{"compound": "Li2Ca3Zn2P4", "space_group": "C2/m", "method": "ML-r²SCAN+rVV10", "distance to the next valence band [eV]": 0.12}
{"compound": "S1 Sc4 Se5", "space_group": "No. 12", "method": "ML-r²SCAN+rVV10", "Young's modulus [GPa]": 80}
{"compound": "Er1 Na1 S2", "space_group": "No. 166", "system": "Na_Er, in the growth that favours it most", "method": "ML-r²SCAN with HSE06 band edges", "remark": "further charges may be stable", "formation energy with Fermi level at valence band top (charge -1) [eV]": 2.4}
{"compound": "Ge1 In3 Sr2", "space_group": "No. 25", "method": "ML-r²SCAN", "width of hyperbolic range [eV]": 0.00}
{"compound": "amorphous As41Sn25Sb8Te26", "method": "ML-r²SCAN+rVV10", "remark": "a learned potential made the glass", "mean bond length [Å]": 2.74}
{"compound": "Co1 Si3", "space_group": "No. 194", "method": "ML-r²SCAN", "transverse sound speed [km/s]": 4.4}
{"compound": "RbGaO2", "space_group": "Pbca", "method": "ML-HSE", "predicted least direct gap [eV]": 4.9}
{"compound": "Mn1 O7 Sb1 Sc2", "space_group": "No. 4", "method": "ML-r²SCAN+U and HSE06", "strongest infrared line's intensity [km/mol]": 1396}
{"compound": "RbLi2BO3", "space_group": "Pmmn", "method": "ML-r²SCAN", "vibrational free energy (298 K) [meV/atom]": 58}
{"compound": "Ni2 Os1", "space_group": "No. 71", "method": "ML-r²SCAN", "cohesive energy [eV/atom]": 5.7}
{"compound": "Be3 N3 Sc1", "space_group": "No. 31", "method": "ML-r²SCAN", "predicted least direct gap [eV]": 2.7}
{"compound": "Mo3 S2", "space_group": "No. 155", "method": "ML-r²SCAN", "vibrational free energy (200 K) [meV/atom]": 31}